Every entry in this file is a machine-learned estimate of what the listed functional would return, not a calculated or measured result. Some random noise has been added.

Note on Zr at an interstitial site in the first coordination shell of a single N interstitial in ZnTe (F-43m): defect binding energy (pair and separate parts all uncharged, positive means bound) with ML-predicted HSE06 is 3.6 eV.
For Ga substituting for Si placed at the ZrSi-on-Si(110) interface (remark: an idealized interface), ML-predicted r2SCAN gives the segregation energy (energy change on moving the dopant from inside the semiconductor to its most stable interface site) as -1.1 eV.
Within ML-predicted r2SCAN, the segregation energy (negative when the best interface site is more stable than a site inside the semiconductor) for the Rh/Ge(001) heterointerface hosting an interstitial Hf atom (remark: an idealized interface) comes to -4.1 eV.
Note that the ML-predicted HSE06 neutral-pair binding energy for Ge with an extra N atom between lattice sites sitting right next to S on a host lattice site is 1.81 eV.
Next is one As atom in place of a host Si atom directly beside an empty Si lattice site in SiGe, ordered as zinc blende (the real alloy is random), where ML-predicted HSE06 puts the pair binding energy (energy of the isolated neutral defects minus that of the neutral pair) at about 1.35 eV.
If you need the pair binding strength (energy by which the neutral pair lies below its separate neutral constituents) for interstitial F directly beside interstitial Ta in wurtzite ZnO, ML-predicted HSE06 gives about 3.5 eV.
The entry for θ-Al2O3 with Hf on the Al sublattice sitting right next to the Ga_Al substitutional defect records the ML-predicted HSE06 neutral-pair binding energy as about 0.95 eV.
As for an interface holding an amount of O equivalent to 0.19 ML between Ag(001) and SrMoO3(110) (cubic perovskite structure) (remark: not checked against measurements), the separation energy per unit area (after relaxation, impurity kept on the side that minimizes the energy) with ML-predicted r2SCAN comes out at 0.4 J/m².
As for substitutional Ge on the Si site sitting between the Pt3Pb (relaxed from COD 1523554) film and the Si(001) surface (remark: an idealized interface), the segregation energy (dopant energy at the best interface site minus that inside the semiconductor) with ML-predicted r2SCAN comes out at about 0.5 eV.
